Learned estimates of DFT results for known or invented materials (not first-principles results)

| Compound | Symmetry | Case | Theory | Remark | Result |
|---|---|---|---|---|---|
| magnesium arsenide MgAs₂ | #98 | Ru_As, growth conditions giving the lowest defect formation energy | ML-r²SCAN with HSE06 band edges | further charges may be stable | formation energy at the VBM for charge state 0 3.0 eV |
| CeRuPH | #164 | - | ML-r²SCAN | - | minimum plasma frequency 1.3 eV |
| barium iron rhodium arsenide BaFeRhAs₂ | #119 | - | ML-r²SCAN | - | minimum plasma frequency 1.5 eV |
| Sb₂NiGe₂ | #127 | - | ML-r²SCAN | - | E-modulus 78 GPa |